According to ML-DFT-r2SCAN, a (110) slab of BeFe2Ti3 in P4/mmm, #123 has a ΔE_N* (r2SCAN) of -2.9 eV. According to an ML model of the study of adsorption in HSE06+D4 (starting from r2SCAN's structures), the (001) surface of YCuGa in Pnma has a H* adsorption energy ΔE_ads (hybrid DFT, HSE06+D4) of -0.9 eV. At the ML-DFT-r2SCAN level, a (12-2) slab of Pt10Ag5Al6Y3 in P-1, #2 shows a ΔE_H* (r2SCAN) of -0.6 eV. At the ML model of the study of adsorption in HSE06 (starting from r2SCAN's structures) level, a (001) slab of Cr2B in I4/mcm, #140 shows an energy of oxygen adsorption with the Heyd–Scuseria–Ernzerhof (HSE06) functional of -2.1 eV. At the ML-RPBE level, a (100) slab of Au3Pd3Cu3N in C2/m, #12 shows an energy of nitrogen adsorption with the revised Perdew–Burke–Ernzerhof (RPBE) functional of 1.7 eV. According to ML-DFT-r2SCAN, a (241) slab of Al3Zr4Y2C3 in C2/c, #15 has a ΔE_F* (r2SCAN) of -3.1 eV. At the ML model of the study of adsorption in HSE06 (starting from r2SCAN's structures) level, a (10-10) slab of Nb3Se4 in P63/m, #176 shows an energy of nitrogen adsorption with the Heyd–Scuseria–Ernzerhof (HSE06) functional of -1.9 eV. According to an ML model of the study of adsorption in HSE06+D4 (starting from r2SCAN's structures), a (21-30) slab of Cu2La3Lu in P6/mmm, #191 has a N* adsorption energy ΔE_ads (hybrid DFT, HSE06+D4) of -2.9 eV. According to an ML model of the study of adsorption in HSE06 (starting from r2SCAN's structures), a (001) slab of C6H8N2O4S in P21/m, #11 has an energy of fluorine adsorption with the Heyd–Scuseria–Ernzerhof (HSE06) functional of 1.3 eV. According to an ML model of the study of adsorption in HSE06+D4 (starting from r2SCAN's structures), the (100) surface of Pd3Bi2P4 in Pbca has a S* adsorption energy ΔE_ads (hybrid DFT, HSE06+D4) of -0.6 eV. According to ML-RPBE, a (100) slab of BiPaLa2Ba2O10 in P1, #1 has a ΔE_ads(CO) at the RPBE level of -0.6 eV. At the ML-RPBE level, a (110) slab of Cr4Gd4SiO20 in I41/amd, #141 shows an energy of oxygen adsorption with the revised Perdew–Burke–Ernzerhof (RPBE) functional of 3.3 eV. At the ML model of the study of adsorption in HSE06 (starting from r2SCAN's structures) level, the (100) surface of RhZrTe4 in C2/m shows an energy of hydrogen adsorption with the Heyd–Scuseria–Ernzerhof (HSE06) functional of 0.3 eV. According to an ML model of the study of adsorption in HSE06+D4 (starting from r2SCAN's structures), a (0001) slab of Ga2BaO4 in P6322, #182 has a F* adsorption energy ΔE_ads (hybrid DFT, HSE06+D4) of 0.1 eV. According to ML-DFT-r2SCAN, a (111) slab of PbZrRu2 in Fm-3m, #225 has a ΔE_CO* (r2SCAN) of -2.9 eV. According to an ML model of the study of adsorption in HSE06 (starting from r2SCAN+rVV10's structures), a (113) slab of Zn5Sr4Ba in P4/mmm, #123 has an adsorption energy E_ads of CO calculated with the HSE06 hybrid functional of -0.9 eV. According to an ML model of the study of adsorption in HSE06 (starting from r2SCAN's structures), the (110) surface of Na3PO4 in Pmn21 has an adsorption energy E_ads of NH3 calculated with the HSE06 hybrid functional of -0.7 eV. At the ML-RPBE level, the (100) surface of Lu2SnSe4 in C2/m shows a ΔE_ads(CO) at the RPBE level of -0.2 eV. At the ML-RPBE level, a (001) slab of TcCoO4Br in P-1, #2 shows an energy of hydrogen adsorption with the revised Perdew–Burke–Ernzerhof (RPBE) functional of -0.2 eV. According to an ML model of the study of adsorption in HSE06 (starting from r2SCAN's structures), a (001) slab of MnGa26NbHf8RaO5 in I4mm, #107 has an energy of chlorine adsorption with the Heyd–Scuseria–Ernzerhof (HSE06) functional of -1.3 eV. At the ML-RPBE level, a (130) slab of PtNi3Co2 in C2, #5 shows a ΔE_ads(OH) at the RPBE level of -0.1 eV. According to ML-RPBE, a (010) slab of Co2MoHfSi2 in Cmc21, #36 has an energy of nitrogen adsorption with the revised Perdew–Burke–Ernzerhof (RPBE) functional of -1.1 eV. According to ML-BEEF-vdW, on RPBE's structures, a (001) slab of Ir2Mg3O7 in P2/c, #13 has a ΔE_ads of S* (DFT, BEEF-vdW) of 0.2 eV. According to ML-DFT-r2SCAN, a (041) slab of Al2ZnPt5 in Pbam, #55 has a ΔE_N* (r2SCAN) of 0.6 eV. According to ML-RPBE, a (01-1) slab of Co3ScO6 in P-1, #2 has a ΔE_ads(OH) at the RPBE level of 0.9 eV. At the ML-BEEF-vdW, on RPBE's structures level, a (001) slab of Sn6Co3CrTe6 in P-4m2, #115 shows a ΔE_ads of O* (DFT, BEEF-vdW) of 0.7 eV. According to an ML model of the study of adsorption in HSE06+D4 (starting from r2SCAN's structures), a (11-21) slab of ZnAg6Mg in P-6m2, #187 has a N* adsorption energy ΔE_ads (hybrid DFT, HSE06+D4) of 1.4 eV. At the ML model of the study of adsorption in HSE06+D4 (starting from r2SCAN's structures) level, the (331) surface of Tl2Si2O5 in Fm-3m shows an adsorption energy E_ads of H2O calculated using HSE06 with the D4 dispersion correction of -0.8 eV. According to ML-RPBE, the (0001) surface of Cu2GeAs2Se in P-3m1 has an energy of nitrogen adsorption with the revised Perdew–Burke–Ernzerhof (RPBE) functional of 1.5 eV. According to ML-BEEF-vdW, on RPBE's structures, a (001) slab of Co3Cs2Te4 in Ibam, #72 has a ΔE_ads of H* (DFT, BEEF-vdW) of 0.9 eV. At the ML model of the study of adsorption in HSE06 (starting from r2SCAN's structures) level, a (100) slab of AlSbSe in P21/m, #11 shows an energy of sulfur adsorption with the Heyd–Scuseria–Ernzerhof (HSE06) functional of 0.5 eV. At the ML model of the study of adsorption in HSE06+D4 (starting from r2SCAN+rVV10's structures) level, a (001) slab of TaSr2Na3S6 in Fddd, #70 shows a H* adsorption energy ΔE_ads (hybrid DFT, HSE06+D4) of 0.7 eV.